Predictions of a model fitted to DFT for materials that may not exist

ML-r²SCAN with HSE06 band edges run on In2Ti2O5S2 in I4/mmm, substitutional Ga impurity at the Ti site (Ga_Ti) (remark: further charges may be stable) finished: ε(0/-) − E_v = 0.09 eV
ML-r²SCAN+U run on sodium strontium titanium oxide (NaSr3Ti2O6) in C2/m finished: high-frequency dielectric constant = 5.57
ML-DFT (r2SCAN) run on francium silver titanium oxide (Fr2Ag2TiO4) in P-1, (010) facet finished: surface energy γ = 0.24 J m⁻²
ML-DFT (r2SCAN) run on DyMoO4F in P21/c finished: hole effective mass m_p* = 3.5 m0
ML-hybrid DFT (HSE06) run on Li4RaB2N4 in C2/c finished: estimated bandgap energy = 3.94 eV
ML-r²SCAN+rVV10 run on Cs3TlBi2 in Ibam finished: G = 5.0 GPa
ML-r²SCAN+rVV10 run on BaSb2O6(10-11) with a CuAu3(100) overlayer (remark: this method failed a lab check) finished: work of separation = 1.25 J m⁻²
ML-r²SCAN+rVV10 with HSE06 band edges run on LaOCl(001) (matlockite structure)–CuZn(110) interface finished: Φ_Bn = 2.13 eV